# Output of a DFT surrogate for possibly hypothetical materials (not simulated directly)

## orthorhombic Sr2In2O5(100)/cubic LiF(100)
ML-r²SCAN+rVV10 results
interface dipole: 1.33 eV

## rhombohedral Fe2O3(0001)/tetragonal HfO2(100), coincidence cell 2
ML-r²SCAN+rVV10 results
interface dipole: -0.28 eV

## P63/mmc MoSe2(0001) on P-3m1 CaMg2Sb2(0001)
ML-r²SCAN+rVV10 results
interface dipole: 0.30 eV

## cubic CdS(110)/tetragonal Cu2ZnSnS4(100)
ML-r²SCAN+rVV10 results
interface dipole: -0.18 eV

## orthorhombic Ni2Si(100)/orthorhombic Ca3Ti2O7(100)
ML-r²SCAN+rVV10 results
interface dipole: 2.75 eV

## F-43m GaAs(110) on I-42d ZnSiAs2(101)
ML-r²SCAN+rVV10 results
interface dipole: 0.04 eV

## Pnma Pt3Ge2(001) on I-42d AgInTe2(001)
ML-r²SCAN+rVV10 results
interface dipole: -0.43 eV

## hexagonal BN(0001)/cubic BaS(100)
ML-r²SCAN+rVV10 results
interface dipole: -0.15 eV

## orthorhombic LaRh(010)/trigonal Te(10-10)
ML-r²SCAN+rVV10 results
interface dipole: -1.83 eV

## P-1 HfZrO4(001) [baddeleyite (001)] on C2/c SrSiO3(11-1)
ML-r²SCAN+rVV10 results
interface dipole: 1.02 eV

## tetragonal Ag2ZnSnS4(001)/orthorhombic MgSiN2(100)
ML-r²SCAN+rVV10 results
interface dipole: -0.21 eV

## trigonal Pr2O3(0001)/cubic Xe(111)
ML-r²SCAN+rVV10 results
interface dipole: 0.28 eV